Machine-learning estimates for real and hypothetical materials (not simulated directly)

At the ML-r2SCAN level, Sc2Ca3Cu4 (space group C2/m) shows a mean interband ε2 from 800 to 2500 nm of 37.9.
According to ML-r2SCAN, Sc₂Cu₃P₄ (space group Ibam) has a mean interband ε2 from 800 to 2500 nm of 21.7.
At the ML-r2SCAN level, BaY2Ga4 (space group R3m) shows a mean interband ε2 from 800 to 2500 nm of 28.4.
At the ML-r2SCAN level, Mg5RhGe6 (space group Immm) shows a mean interband ε2 from 800 to 2500 nm of 44.1.
According to ML-r2SCAN, Zr₂PtPd (space group P2₁/m) has a mean interband ε2 from 800 to 2500 nm of 39.9.
At the ML-r2SCAN level, CaCu2SbAs (space group P4/nmm) shows a mean interband ε2 from 800 to 2500 nm of 17.7.
At the ML-r2SCAN level, CeIr₃Sn₂ (space group P6mm) shows a mean interband ε2 from 800 to 2500 nm of 34.7.
At the ML-r2SCAN level, Mg₂Zn₁₆Fe (space group R3m) shows a mean interband ε2 from 800 to 2500 nm of 72.0.
At the ML-r2SCAN level, Mg₅AgP₄ (space group P4/mmm) shows a mean interband ε2 from 800 to 2500 nm of 6.3.
At the ML-r2SCAN level, PtAu4Zn4 (space group I4/mmm) shows a mean interband ε2 from 800 to 2500 nm of 34.1.
According to ML-r2SCAN, Ba₂Sc₂Ge₂O (space group I4/mmm) has a mean interband ε2 from 800 to 2500 nm of 13.6.
At the ML-r2SCAN level, Y3Se2S2 (space group C2/m) shows a mean interband ε2 from 800 to 2500 nm of 3.6.
At the ML-r2SCAN level, Sr₄RhAg₃ (space group Pmm2) shows a mean interband ε2 from 800 to 2500 nm of 24.6.
According to ML-r2SCAN+rVV10, Sr₂CoSi (space group I4₁/amd) has a mean interband ε2 from 800 to 2500 nm of 21.4.
At the ML-r2SCAN+rVV10 level, La₈GaSi₂Te₄Ru (space group Amm2) shows a mean interband ε2 from 800 to 2500 nm of 18.0.
According to ML-r2SCAN, MgPd₅P (space group P4/mmm) has a mean interband ε2 from 800 to 2500 nm of 28.4.
According to ML-r2SCAN, Ca₂Cu₄ZnSi₃ (space group P4̄m2) has a mean interband ε2 from 800 to 2500 nm of 27.1.
According to ML-r2SCAN, ZrPdP (space group P63/mmc) has a mean interband ε2 from 800 to 2500 nm of 21.2.
According to ML-r2SCAN, Ba₂RuSn₂ (space group I4̄m2) has a mean interband ε2 from 800 to 2500 nm of 21.3.
According to ML-r2SCAN, YMnRu (space group Imma) has a mean interband ε2 from 800 to 2500 nm of 42.3.
At the ML-r2SCAN level, ScNi₁₂B₆ (space group R3̄m) shows a mean interband ε2 from 800 to 2500 nm of 44.0.
According to ML-r2SCAN, RbAu₃In₄ (space group P6̄m2) has a mean interband ε2 from 800 to 2500 nm of 50.3.
According to ML-r2SCAN, Ti3Te (space group Pm-3n) has a mean interband ε2 from 800 to 2500 nm of 41.1.
At the ML-r2SCAN level, La₂RhCu (space group P2₁/m) shows a mean interband ε2 from 800 to 2500 nm of 29.2.